Machine-learning estimates, not calculations

formula  functional  remark  interfacial work of separation [J/m²]
silicon carbide (110) [F-43m]/IGZO(11-20)  ML-r2SCAN+rVV10  -  3.49
gold(110)/V6Si5(010)  ML-r2SCAN+rVV10  -  3.47
zinc telluride (100)/ScPdSb(110)  ML-r2SCAN+rVV10  -  0.93
erbium antimonide (100)/NaErS2(10-14)  ML-r2SCAN+rVV10  this method failed a lab check: work of separation  0.57
VTc(110)/palladium diarsenide (110)  ML-r2SCAN+rVV10  -  3.46
barium peroxide (001)/monoclinic bismuth vanadate (010)  ML-r2SCAN+rVV10  -  0.74
beryllium oxide (11-20)/barium trisulfide (100)  ML-r2SCAN+rVV10  -  0.35
platinum silicide (011)/barium germanate (001)  ML-r2SCAN+rVV10  this method failed a lab check: work of separation  1.42
SrMg(111)/magnesium antimonide (0001)  ML-r2SCAN+rVV10  this method failed a lab check: work of separation  1.29
Hf5Te4(110)/titanium aluminide (101)  ML-r2SCAN+rVV10  -  1.87
lanthanum oxyfluoride (001)/bismuth silicon oxide (110)  ML-r2SCAN+rVV10  -  0.79
Pnma BaI2(001) on P42/mnm GeO2(101)  ML-r2SCAN+rVV10  -  0.54
Pd2Ge(11-21)/cubic gallium nitride (110)  ML-r2SCAN+rVV10  this method failed a lab check: work of separation  1.92
calcium iodide (0001)/KTbS2(10-14)  ML-r2SCAN+rVV10  -  0.2
P-3m1 Ag2F(10-10) on P63mc InN(11-20)  ML-r2SCAN+rVV10  this method failed a lab check: work of separation  1.66
cesium lead chloride (100)/BaB2Se6(001)  ML-r2SCAN+rVV10  -  0.31